Q: What does ML-r2SCAN with hybrid band edges give for the a-Sr0.7Mg0.3O/4H-SiC interface (remark: a learned potential made the glass; this method failed a lab check)?
A: The Ec(Sr0.7Mg0.3O1) - Ec(4H-SiC) is -0.37 eV.

Q: What does ML-r2SCAN with hybrid band edges give for amorphous Si0.7Mg0.3O1.03N0.44 on monolayer MoTe2 (remark: a learned potential made the glass; this method failed a lab check)?
A: The Ec(Si0.7Mg0.3O1.03N0.44) - Ec(MoTe2) is 2.06 eV.

Q: What does ML-r2SCAN with hybrid band edges give for the a-Hf0.6Nd0.4O1.8/GaN interface (remark: a learned potential made the glass; this method failed a lab check; 4f levels left out)?
A: The Ec(Hf0.6Nd0.4O1.8) - Ec(GaN) is 1.76 eV.

Task: estimate the ML-r2SCAN with hybrid band edges result for the a-Sn0.8B0.2O1.38N0.35/Si interface (remark: a learned potential made the glass; this method failed a lab check).
Answer: Ec(Sn0.8B0.2O1.38N0.35) - Ec(Si) -0.36 eV

Q: What does ML-r2SCAN with hybrid band edges give for the a-Nd0.6La0.4O1.09N0.27/GaN interface (remark: a learned potential made the glass; this method failed a lab check; 4f levels left out)?
A: The Ec(Nd0.6La0.4O1.09N0.27) - Ec(GaN) is 0.79 eV.

Q: What does ML-r2SCAN with hybrid band edges give for amorphous Al2Hf2O7 on SiGe3 (remark: a learned potential made the glass; this method failed a lab check)?
A: The Ec(Al2Hf2O7) - Ec(SiGe3) is 2.52 eV.

Q: What does ML-r2SCAN with hybrid band edges give for amorphous In0.7Ti0.3O1N0.43 on monolayer WSe2 (remark: a learned potential made the glass; this method failed a lab check)?
A: The Ec(In0.7Ti0.3O1N0.43) - Ec(WSe2) is -0.66 eV.

Q: What does ML-r2SCAN with hybrid band edges give for amorphous Hf0.8Mg0.2O1.31N0.33 on 4H-SiC (remark: a learned potential made the glass; this method failed a lab check)?
A: The Ec(Hf0.8Mg0.2O1.31N0.33) - Ec(4H-SiC) is 0.41 eV.

Q: What does ML-r2SCAN with hybrid band edges give for amorphous Al0.6Sc0.4O1.5 on monolayer WSe2 (remark: a learned potential made the glass; this method failed a lab check)?
A: The Ec(Al0.6Sc0.4O1.5) - Ec(WSe2) is 1.77 eV.

Task: estimate the ML-r2SCAN with hybrid band edges result for amorphous Al1O0.33N0.78 on monolayer MoSe2 (remark: a learned potential made the glass; this method failed a lab check).
Answer: Ec(Al1O0.33N0.78) - Ec(MoSe2) 1.25 eV

Q: What does ML-r2SCAN with hybrid band edges give for the a-Hf0.9Ti0.1O2/GaN interface (remark: a learned potential made the glass; this method failed a lab check)?
A: The Ec(Hf0.9Ti0.1O2) - Ec(GaN) is 1.55 eV.

Q: What does ML-r2SCAN with hybrid band edges give for amorphous Al0.6Sr0.4O1.3 on monolayer WSe2 (remark: a learned potential made the glass; this method failed a lab check)?
A: The Ec(Al0.6Sr0.4O1.3) - Ec(WSe2) is 2.62 eV.

Q: What does ML-r2SCAN with hybrid band edges give for the a-Nb2Ti2O9/Si interface (remark: a learned potential made the glass; this method failed a lab check)?
A: The Ec(Nb2Ti2O9) - Ec(Si) is 0.15 eV.

Q: What does ML-r2SCAN with hybrid band edges give for the a-B2Si2O7/GaAs interface (remark: a learned potential made the glass; this method failed a lab check)?
A: The Ec(B2Si2O7) - Ec(GaAs) is 4.18 eV.

Task: estimate the ML-r2SCAN with hybrid band edges result for the a-Al0.5Ti0.5O1.07N0.46/GaN interface (remark: a learned potential made the glass; this method failed a lab check).
Answer: Ec(Al0.5Ti0.5O1.07N0.46) - Ec(GaN) 0.69 eV

Q: What does ML-r2SCAN with hybrid band edges give for the a-Y0.7Sm0.3O1.5/4H-SiC interface (remark: a learned potential made the glass; this method failed a lab check; 4f levels left out)?
A: The Ec(Y0.7Sm0.3O1.5) - Ec(4H-SiC) is -0.19 eV.

Task: estimate the ML-r2SCAN with hybrid band edges result for the a-B0.7In0.3O1.5/Si3Ge interface (remark: a learned potential made the glass; this method failed a lab check).
Answer: Ec(B0.7In0.3O1.5) - Ec(Si3Ge) 0.91 eV

Task: estimate the ML-r2SCAN with hybrid band edges result for the a-Nb0.7Ti0.3O2.35/GaN interface (remark: a learned potential made the glass; this method failed a lab check).
Answer: Ec(Nb0.7Ti0.3O2.35) - Ec(GaN) 0.75 eV

Task: estimate the ML-r2SCAN with hybrid band edges result for the a-Zr0.8Al0.2O1.9/InP interface (remark: a learned potential made the glass; this method failed a lab check).
Answer: Ec(Zr0.8Al0.2O1.9) - Ec(InP) 2.28 eV

Q: What does ML-r2SCAN with hybrid band edges give for amorphous Si0.6Ca0.4O1.09N0.27 on SiGe (remark: a learned potential made the glass; this method failed a lab check)?
A: The Ec(Si0.6Ca0.4O1.09N0.27) - Ec(SiGe) is 2.58 eV.

Task: estimate the ML-r2SCAN with hybrid band edges result for the a-Ti0.8B0.2O1.38N0.35/4H-SiC interface (remark: a learned potential made the glass; this method failed a lab check).
Answer: Ec(Ti0.8B0.2O1.38N0.35) - Ec(4H-SiC) -0.56 eV

Task: estimate the ML-r2SCAN with hybrid band edges result for the a-Hf0.8Ga0.2O1.9/InP interface (remark: a learned potential made the glass; this method failed a lab check).
Answer: Ec(Hf0.8Ga0.2O1.9) - Ec(InP) 2.44 eV

Q: What does ML-r2SCAN with hybrid band edges give for amorphous Si0.9Bi0.1O1.19N0.51 on GaN (remark: a learned potential made the glass; this method failed a lab check)?
A: The Ec(Si0.9Bi0.1O1.19N0.51) - Ec(GaN) is 2.56 eV.

Q: What does ML-r2SCAN with hybrid band edges give for amorphous Pr0.8Hf0.2O1.6 on 4H-SiC (remark: a learned potential made the glass; this method failed a lab check; 4f levels left out)?
A: The Ec(Pr0.8Hf0.2O1.6) - Ec(4H-SiC) is 0.07 eV.

Q: What does ML-r2SCAN with hybrid band edges give for amorphous CaSiO3 on monolayer WSe2 (remark: a learned potential made the glass; this method failed a lab check)?
A: The Ec(CaSiO3) - Ec(WSe2) is 2.51 eV.

Q: What does ML-r2SCAN with hybrid band edges give for amorphous Si0.6Hf0.4O2 on monolayer MoTe2 (remark: a learned potential made the glass; this method failed a lab check)?
A: The Ec(Si0.6Hf0.4O2) - Ec(MoTe2) is 2.03 eV.

Q: What does ML-r2SCAN with hybrid band edges give for the a-Zr0.7P0.3O1.31N0.56/1L WS2 interface (remark: a learned potential made the glass; this method failed a lab check)?
A: The Ec(Zr0.7P0.3O1.31N0.56) - Ec(WS2) is 1.19 eV.

Q: What does ML-r2SCAN with hybrid band edges give for the a-Nb0.7Si0.3O2.35/InGaP2 interface (remark: a learned potential made the glass; this method failed a lab check)?
A: The Ec(Nb0.7Si0.3O2.35) - Ec(InGaP2) is 0.81 eV.

Task: estimate the ML-r2SCAN with hybrid band edges result for the a-La2O3/SiGe interface (remark: a learned potential made the glass; this method failed a lab check).
Answer: Ec(La2O3) - Ec(SiGe) 2.15 eV

Task: estimate the ML-r2SCAN with hybrid band edges result for amorphous Al0.5Be0.5O1.07N0.12 on monolayer WS2 (remark: a learned potential made the glass; this method failed a lab check).
Answer: Ec(Al0.5Be0.5O1.07N0.12) - Ec(WS2) 2.48 eV

Q: What does ML-r2SCAN with hybrid band edges give for the a-TaNdO4/GaSb interface (remark: a learned potential made the glass; this method failed a lab check; 4f levels left out)?
A: The Ec(TaNdO4) - Ec(GaSb) is 2.00 eV.

Q: What does ML-r2SCAN with hybrid band edges give for amorphous Ca2Lu2O5 on SiGe (remark: a learned potential made the glass; this method failed a lab check)?
A: The Ec(Ca2Lu2O5) - Ec(SiGe) is 1.88 eV.